A fitted model's guesses for known or invented materials (not simulated directly).

ML-r²SCAN predicts that ZrMgSc2C [No. 123] has a bulk modulus B0 of 98 GPa.
ML-r2SCAN+U predicts that LiTlF4 [No. 123] has a bulk modulus B0 of 78 GPa.
ML-r²SCAN predicts that Zn3Ni3Ge [No. 166] has a bulk modulus B0 of 148 GPa.
ML-r²SCAN predicts that SnFe24Ba7As24 [No. 164] has a bulk modulus B0 of 58 GPa.
ML-r2SCAN+rVV10 predicts that Bi6La3Cu [No. 164] has a bulk modulus B0 of 55 GPa.
ML-r²SCAN gives SrLaAgS3 [C2/m] a bulk modulus B0 of 58 GPa.
ML-r2SCAN+rVV10 gives HgDyKTe3 [No. 63] a bulk modulus B0 of 24.3 GPa.
ML-r²SCAN gives MgNi12Ru3 [P4/mmm] a bulk modulus B0 of 208 GPa.